Estimated by a model fitted to DFT

compound	theory	remark	result
P6/mmm AlB2(0001) on Pm-3m HfRu(111)	ML-r2SCAN+rVV10	-	work of separation per unit area 4.71 J/m^2
Fe (110) [Im3̄m] on top of SrNbO₃ (100) [Pnma]	ML-r2SCAN+rVV10	-	work of separation per unit area 2.9 J/m^2
Pt₃Ge (211) [I4/mcm] on top of NbRh₃ (110) [Pm3̄m]	ML-r2SCAN+rVV10	-	work of separation per unit area 4.78 J/m^2
La(001) on HfO2(−111) (baddeleyite structure)	ML-r2SCAN+rVV10	this method failed a lab check: a work of adhesion's change between two substrates	interface separation energy 1.55 J/m^2
CdSe (110) [F4̄3m] on top of BN (0001) [P6₃/mmc]	ML-r2SCAN+rVV10	-	work of separation per unit area 0.24 J/m^2
Ni₃Sn₄ (001) [C2/m] on top of KAuO₂ (010) [Pmmm]	ML-r2SCAN+rVV10	this method failed a lab check: work of separation	work of separation per unit area 0.35 J/m^2
VB (010) [Cmcm] on top of LaCuO₃ (011̄2) [R3̄c]	ML-r2SCAN+rVV10	-	work of separation per unit area 6.28 J/m^2
LaNi₂ (100) [Fd3̄m] on top of IrO₂ (110) [P4₂/mnm]	ML-r2SCAN+rVV10	-	work of separation per unit area 3.73 J/m^2
P42/mnm TaO2(110) on P4/mmm TlAlF4(001)	ML-r2SCAN+rVV10	this method failed a lab check: work of separation	work of separation per unit area 0.32 J/m^2
Cr₃C (001) [Pnma] on top of ScAlN₂ (010) [Pmc2₁] [wurtzite (10-10)]	ML-r2SCAN+rVV10	this method failed a lab check: work of separation	work of separation per unit area 3.76 J/m^2
CsAu (110) [Pm3̄m] on top of C (111) [Fd3̄m]	ML-r2SCAN+rVV10	-	work of separation per unit area 0.8 J/m^2
P63/mmc Ta2GaC(0001) on P31c Si3N4(10-10)	ML-r2SCAN+rVV10	this method failed a lab check: work of separation	work of separation per unit area 3.56 J/m^2
I41/amd Sn(100) on I4/mcm TiSb2(101)	ML-r2SCAN+rVV10	-	work of separation per unit area 1.21 J/m^2
TiPtSn (110) [F4̄3m] on top of PbCl₂ (100) [Pnma]	ML-r2SCAN+rVV10	-	work of separation per unit area 1.12 J/m^2
Pm-3m LaPd3(100) on Fm-3m KF(100)	ML-r2SCAN+rVV10	this method failed a lab check: work of separation	work of separation per unit area 0.49 J/m^2
Fm-3m HoTe(100) on Pnma TiB(101)	ML-r2SCAN+rVV10	-	work of separation per unit area 2.15 J/m^2